These calculated values have been blurred a little, so none is exact

We ran approximate HSE06 hybrid DFT on a complex of a strontium dopant on a hafnium site and a silicon dopant on a hafnium site in ordered Hf0.5Zr0.5O2 [No. 7] (an ordered alloy) (remark: the host may rearrange around Si_Hf–Sr_Hf(0)) and found that its binding energy (positive if they attract) (between neutral defects) is 1.24 eV.
We ran approximate HSE06 hybrid DFT on a complex of a magnesium dopant on a gallium site and a cadmium dopant on a gallium site in wurtzite GaN [No. 186] and found that its binding energy (positive if they attract) (Cd_Ga(0) + Mg_Ga(0) → Cd_Ga–Mg_Ga(0)) is 0.27 eV.
We ran approximate HSE06 hybrid DFT on a complex of the copper interstitial and a scandium dopant on a hafnium site in m-HfO2 (remark: the host may rearrange around Sc_Hf(+1)) and found that its binding energy (positive if they attract) (Fermi level at the host's own trapped hole's level) is 0.5 eV.
We ran approximate HSE06 hybrid DFT on a complex of the sodium interstitial and a substitutional zinc atom in diamond cubic Si [No. 227] and found that its binding energy (positive if they attract) (between neutral defects) is 2.23 eV.
When F on O's site next to Li on Ga's site in β-Ga2O3 [C2/m] is calculated with approximate HSE06 hybrid DFT, the binding energy (positive if they attract) (F_O(+1) + Li_Ga(0) → F_O–Li_Ga(+1)) is 0.96 eV.
When a complex of a fluorine dopant on a carbon site and a boron dopant on a silicon site in 4H-SiC is calculated with approximate HSE06 hybrid DFT, the binding energy (positive if they attract) (Fermi level at mid-gap) is 2.09 eV.